These calculated values have been blurred a little, so none is exact.

Here the lowest total energy found for defects 4.37 Å apart minus that of the nearest pair in the -1 charge state for C on N's site next to Y on Al's site in wurtzite AlN (P63mc) is given by approximate r2SCAN as about -0.27 eV.
Modelling a nearest-neighbor Ba_Hf–Ta_Hf pair in baddeleyite-type HfO₂ with approximate r2SCAN, one finds that the lowest total energy found for defects 4.54 Å apart minus that of the nearest pair in the -1 charge state is about 0.42 eV.
Modelling a nearest-neighbor F_O–Zr_Sc pair in cubic Sc₂O₃ (Ia3̄, no. 206) with approximate r2SCAN, one finds that the lowest total energy found for defects 4.65 Å apart minus that of the nearest pair in the +2 charge state is about -0.2 eV.
Approximate r2SCAN puts the lowest total energy found for defects 4.54 Å apart minus that of the nearest pair in the +1 charge state for a nearest-neighbor Li_Ga–V_N pair in α-GaN at 1.61 eV.
As for a nearest-neighbor S_As–Zn_Ga pair in ZB GaAs, the lowest total energy found for defects 4.7 Å apart minus that of the nearest pair in the 0 charge state with approximate r2SCAN comes out at about 0.10 eV.
Note that the approximate r2SCAN lowest total energy found for defects 3.61 Å apart minus that of the nearest pair in the +2 charge state for a nearest-neighbor P_C–P_Si pair in 4H-SiC (P6₃mc, no. 186) is about 0.20 eV.
In the approximate r2SCAN description of a nearest-neighbor Ga_In–V_O pair in bixbyite In₂O₃, the lowest total energy found for defects 4.31 Å apart minus that of the nearest pair in the +2 charge state is 0.68 eV.
Next is a nearest-neighbor La_Hf–N_O pair in monoclinic HfO₂, where approximate r2SCAN puts the lowest total energy found for defects 4.24 Å apart minus that of the nearest pair in the -2 charge state at -0.3 eV.
Checked the approximate r2SCAN lowest total energy found for defects 3.57 Å apart minus that of the nearest pair in the -2 charge state for a nearest-neighbor V_Hf–V_O pair in m-HfO₂ and got about 1.8 eV.
Here the lowest total energy found for defects 4.24 Å apart minus that of the nearest pair in the -4 charge state for Ba on Hf's site next to C on O's site in monoclinic HfO2 (P21/c) is given by approximate r2SCAN as about -0.8 eV.
The approximate r2SCAN lowest total energy found for defects 4.34 Å apart minus that of the nearest pair in the -2 charge state for a nearest-neighbor N_O–N_O pair in cubic Sc₂O₃ is about -0.2 eV.
If you need the lowest total energy found for defects 3.85 Å apart minus that of the nearest pair in the -2 charge state for Al on Si's site next to Ga on Si's site in diamond cubic Si (Fd-3m), approximate r2SCAN gives -0.3 eV.
For N on O's site next to Sr on Zr's site in monoclinic ZrO2 (P21/c), the lowest total energy found for defects 4.52 Å apart minus that of the nearest pair in the -3 charge state expected from approximate r2SCAN is about -0.15 eV.
